Estimates for ideal, clean interfaces

surrogate r²SCAN+rVV10 run on Sr4As2O (001) [I4/mmm] with a MoP (10-10) [P-6m2] overlayer (remark: this method failed a lab check: work of separation) finished: work per unit area to separate the interface into two free surfaces = 1.04 J/m2
surrogate r²SCAN+rVV10 run on AgMg (110)/Al-terminated Ta2AlC (0001) (211 MAX structure) stack (remark: this method has passed no lab check, and failed one on pairs that react) finished: reversible work per unit area to separate the interface into two free surfaces = 2.4 J/m2
surrogate r²SCAN+rVV10 run on Ru7B3 (0001) [P63mc] with a NbTe2 (20-1) [C2/m] overlayer finished: work per unit area to separate the interface into two free surfaces = 2.51 J/m2
surrogate r²SCAN+rVV10 run on CuSbS2 (001) [Pnma] with an AuZn (100) [Pm-3m] overlayer (remark: this method failed a lab check: work of separation) finished: work per unit area to separate the interface into two free surfaces = 1.16 J/m2
surrogate r²SCAN+rVV10 run on AlN (11-20) [P63mc] with a LiPb (01-12) [R-3m] overlayer (remark: this method failed a lab check: work of separation) finished: work per unit area to separate the interface into two free surfaces = 0.95 J/m2
surrogate r²SCAN+rVV10 run on BaHCl (001) [P4/nmm] with a SrAg5 (10-10) [P6/mmm] overlayer (remark: this method failed a lab check: work of separation) finished: work per unit area to separate the interface into two free surfaces = 0.47 J/m2
surrogate r²SCAN+rVV10 run on WSe2 (0001) [P63/mmc] with a Li2PdO2 (001) [Immm] overlayer finished: work per unit area to separate the interface into two free surfaces = 0.32 J/m2
surrogate r²SCAN+rVV10 run on La (001)/CoSi2 (110) (fluorite structure) stack (remark: this method has passed no lab check, and failed one on pairs that react) finished: reversible work per unit area to separate the interface into two free surfaces = 3.06 J/m2
surrogate r²SCAN+rVV10 run on Pnma Co2Si(001) on Pmmn Cu3Sn(100) finished: work per unit area to separate the interface into two free surfaces = 2.96 J/m2
surrogate r²SCAN+rVV10 run on Al (100) [Fm-3m] with a V (111) [Im-3m] overlayer finished: work per unit area to separate the interface into two free surfaces = 3.77 J/m2
surrogate r²SCAN+rVV10 run on CsF (100) [Fm-3m] with a TiO (201) [C2/m] overlayer (remark: this method failed a lab check: work of separation) finished: work per unit area to separate the interface into two free surfaces = 1.21 J/m2
surrogate r²SCAN+rVV10 run on Mg2GeO4 (110) [Fd-3m] with a CaZrO3 (001) [Pnma] overlayer finished: work per unit area to separate the interface into two free surfaces = 2.99 J/m2